Machine-learning estimates, not calculations

ML-predicted hybrid DFT (HSE06) gives phosphorus hopping between interstitial positions in zinc blende GaAs in No. 216 (3+ charge state) a migration barrier of 1.31 eV.

ML-hybrid DFT (HSE06) gives antimony hopping between interstitial positions in anatase TiO2 in No. 141 (1+ charge state) a migration barrier of 1.06 eV.

ML-estimated DFT (r2SCAN) predicts that vacancy-assisted diffusion of substitutional vanadium on carbon sites in diamond-cubic C in No. 227 (1- charge state) has a migration barrier of 7.09 eV.

estimated hybrid DFT (HSE06) gives the complex formed by silicon on the germanium site and sodium on the germanium site in rutile GeO2 in No. 136 a pair binding energy (isolated defects minus complex) for Na_{Ge}[+] + Si_{Ge}[0] → (Na_{Ge}–Si_{Ge})[+] of 0.49 eV.

ML-predicted DFT (r2SCAN) gives vacancy-assisted diffusion of substitutional nitrogen on nickel sites in fluorite-type NiSi2 in No. 225 a migration barrier of 3.03 eV.

ML-predicted DFT (r2SCAN) predicts that vacancy-assisted diffusion of substitutional rhenium on gallium sites in wurtzite GaN in No. 186 (1+ charge state) has a migration barrier of 2.99 eV.

surrogate DFT (r2SCAN) predicts that Cd migration by the interstitial mechanism in HfSiO4 in I41/amd (zircon-type, charge 0) has a migration barrier of 0.26 eV.

estimated hybrid DFT (HSE06) gives the complex formed by cobalt at an interstitial site and rhenium on the tungsten site in tungstenite (WS2) in No. 194 (remark: shallow levels aren't counted) a charge-state transition level (2+/+) referenced to the VBM of 0.41 eV.

ML-hybrid DFT (HSE06) predicts that the complex formed by nickel at an interstitial site and potassium on the hafnium site in monoclinic HfO2 in No. 14 has a pair binding energy (isolated defects minus complex) for K_{Hf}[3-] + Ni_{i}[0] → (K_{Hf}–Ni_{i})[3-] of 0.64 eV.

ML-predicted hybrid DFT (HSE06) predicts that the complex formed by platinum on the silicon site and magnesium on the germanium site in zinc blende SiGe in No. 216 (an ordered alloy) (remark: shallow levels aren't counted) has a charge-state transition level (-/2-) referenced to the VBM of 0.73 eV.

ML-estimated hybrid DFT (HSE06) gives the complex formed by iron on the aluminum site and boron on the aluminum site in wurtzite AlN in No. 186 a pair binding energy (isolated defects minus complex) for B_{Al}[+] + Fe_{Al}[0] → (B_{Al}–Fe_{Al})[+] of 0.32 eV.

surrogate hybrid DFT (HSE06) predicts that the complex formed by an oxygen self-interstitial and magnesium on the zirconium site in HfZrO4 in No. 7 (an ordered alloy) has a pair binding energy (isolated defects minus complex) for Mg_{Zr}[2-] + O_{i}[0] → (Mg_{Zr}–O_{i})[2-] of 0.49 eV.

ML-estimated hybrid DFT (HSE06) gives the complex formed by rhenium on the magnesium site and gallium on the magnesium site in rock salt MgO a pair binding energy (isolated defects minus complex) for Ga_{Mg}[+] + Re_{Mg}[3+] → (Ga_{Mg}–Re_{Mg})[4+] of -1.05 eV.

ML-predicted hybrid DFT (HSE06) predicts that the complex formed by tin on the indium site and sodium on the indium site in InGaZnO4 in No. 10 (an ordered alloy) has a pair binding energy (isolated defects minus complex) for Na_{In}[0] + Sn_{In}[+] → (Na_{In}–Sn_{In})[+] of 0.19 eV.

ML-predicted hybrid DFT (HSE06) predicts that the complex formed by a missing tin atom and tellurium on the oxygen site in romarchite (SnO) (remark: shallow levels aren't counted) has a charge-state transition level (-/2-) referenced to the VBM of 0.53 eV.

estimated hybrid DFT (HSE06) gives the complex formed by aluminum on the silicon site and silver on the silicon site in alpha-quartz SiO2 (remark: shallow levels aren't counted) a charge-state transition level (3-/4-) referenced to the VBM of 5.23 eV.

ML-estimated hybrid DFT (HSE06) predicts that Br migration by the interstitial mechanism in GaP in F-43m (zinc-blende, charge +3) has a migration barrier of 1.75 eV.

ML-estimated hybrid DFT (HSE06) gives the complex formed by tin on the silicon site and hafnium on the silicon site in beta-Si3N4 a pair binding energy (isolated defects minus complex) for Fermi level in the middle of the gap of -0.1 eV.

ML-predicted hybrid DFT (HSE06) gives the complex formed by titanium on the aluminum site and germanium on the lanthanum site in rhombohedral LaAlO3 in No. 167 (remark: shallow levels aren't counted) a charge-state transition level (0/-) referenced to the VBM of 4.15 eV.

ML-predicted DFT (r2SCAN) predicts that Mn migration by the interstitial mechanism in Al2O3 in C2/m (θ-phase, charge +3) has a migration barrier of 1 eV.

surrogate hybrid DFT (HSE06) predicts that B on Zr's site next to Ge on Zr's site in monoclinic ZrO2 in P21/c has a pair binding energy (isolated defects minus complex) for Fermi level at the conduction band minimum of 0.13 eV.

ML-predicted hybrid DFT (HSE06) predicts that the complex formed by beryllium at an interstitial site and nitrogen on the oxygen site in β-Ga2O3 has a pair binding energy (isolated defects minus complex) for Fermi level at the conduction band minimum of 1.43 eV.

ML-hybrid DFT (HSE06) predicts that the complex formed by iron at an interstitial site and zinc at a substitutional site in diamond cubic Si has a pair binding energy (isolated defects minus complex) for Zn_{Si}[0] + Fe_{i}[+] → (Zn_{Si}–Fe_{i})[+] of 1.14 eV.

ML-predicted hybrid DFT (HSE06) predicts that the complex formed by copper at an interstitial site and aluminum at a substitutional site in diamond-cubic Ge in No. 227 has a pair binding energy (isolated defects minus complex) for neutral defects of 1.17 eV.